Estimates for ideal, clean interfaces

Task: estimate the estimated r2SCAN+rVV10 result for a film of cubic LaCd(111) on hexagonal MnAs(10-10).
Answer: work of separation W_sep 1.99 J/m2

Q: What does estimated r2SCAN+rVV10 give for Fm-3m Cs2SnCl6(111) on P42/mnm GeO2(100)?
A: The work of separation W_sep is 0.24 J/m2.

Task: estimate the estimated r2SCAN+rVV10 result for a film of MAX-phase Zr2InN(0001) on oP10-CrB4(001).
Answer: work of separation W_sep 4.66 J/m2

Q: What does estimated r2SCAN+rVV10 give for a film of tetragonal CoPt(100) on NaCl-type KH(110) (remark: this method failed a lab check: work of separation)?
A: The work of separation W_sep is 1.62 J/m2.

Q: What does estimated r2SCAN+rVV10 give for a film of rhombohedral MoS2(0001) on β-Li3Sb(111)?
A: The work of separation W_sep is 0.54 J/m2.

Task: estimate the estimated r2SCAN+rVV10 result for the CuPd(110)/Bi2O3(−101) (bismite structure) interface (remark: this method failed a lab check: a work of adhesion's change between two substrates).
Answer: work of separation W_sep 1.08 J/m2

Q: What does estimated r2SCAN+rVV10 give for Pnma MoGe2(001) on P-31m Li2ZrF6(10-11) (remark: this method failed a lab check: work of separation)?
A: The work of separation W_sep is 0.3 J/m2.

Q: What does estimated r2SCAN+rVV10 give for a film of cubic LaMg(100) on hexagonal LiPd(10-10)?
A: The work of separation W_sep is 2.83 J/m2.